Machine-learning estimates, not calculations

When α-W(110) on top of TaO₂(100) is calculated with estimated r2SCAN+rVV10, the work of separation (WoS) is 2.6 J m-2.
When Fm-3m YB12(110) on Fm-3m Pd(111) is calculated with estimated r2SCAN+rVV10, the work of separation (WoS) is 4.03 J m-2.
We ran estimated r2SCAN+rVV10 on a Pb(111)/LaInO₃(010) stack (remark: this method failed a lab check: a work of adhesion's change between two substrates) and found that its interfacial cleavage energy is 1.76 J m-2.
When Au(111) on top of RbHoO₂(0001) is calculated with estimated r2SCAN+rVV10 (remark: this method failed a lab check: work of separation), the work of separation (WoS) is 0.51 J m-2.
We ran estimated r2SCAN+rVV10 on TaSe₃(001) on top of Cs₂PtCl₆(110) (remark: this method failed a lab check: work of separation) and found that its work of separation (WoS) is 0.22 J m-2.
When perovskite CaSnO₃(010) on top of NaHoS₂(101̄4) is calculated with estimated r2SCAN+rVV10, the work of separation (WoS) is 1.72 J m-2.
We ran estimated r2SCAN+rVV10 on P4/mmm CoPt(100) on Cc Cu2GeSe3(010) (remark: this method failed a lab check: work of separation) and found that its work of separation (WoS) is 2.23 J m-2.
We ran estimated r2SCAN+rVV10 on TiAl(101) on LiF(110) (rock salt structure) (remark: this method failed a lab check: a work of adhesion's change between two substrates) and found that its interfacial cleavage energy is 0.72 J m-2.
We ran estimated r2SCAN+rVV10 on Fm-3m Al(111) on Pm-3m HoRh(111) and found that its work of separation (WoS) is 3.6 J m-2.
We ran estimated r2SCAN+rVV10 on a Pb(001)/LiAlO₂(100) stack (remark: this method failed a lab check: a work of adhesion's change between two substrates) and found that its interfacial cleavage energy is 0.32 J m-2.
We ran estimated r2SCAN+rVV10 on Ti(101̄0) on top of CaMg₂Sb₂(101̄1) (remark: this method failed a lab check: work of separation) and found that its work of separation (WoS) is 1.72 J m-2.
We ran estimated r2SCAN+rVV10 on Ti₅Si₄(001) on top of CdAs₂O₆(101̄0) (remark: this method failed a lab check: work of separation) and found that its work of separation (WoS) is 4.2 J m-2.
When Nb₂AlC(101̄0) on top of NiBr₂(0001) is calculated with estimated r2SCAN+rVV10 (remark: this method failed a lab check: work of separation), the work of separation (WoS) is 0.55 J m-2.
When AgAlTe₂(110) on top of BaHBr(001) is calculated with estimated r2SCAN+rVV10, the work of separation (WoS) is 0.28 J m-2.
We ran estimated r2SCAN+rVV10 on a Tl(0001)/AlN(101̄0) stack (remark: this method failed its lab check) and found that its interfacial cleavage energy is 0.95 J m-2.
We ran estimated r2SCAN+rVV10 on β-W(111) on top of RbTbSe₂(0001) (remark: this method failed a lab check: work of separation) and found that its work of separation (WoS) is 0.59 J m-2.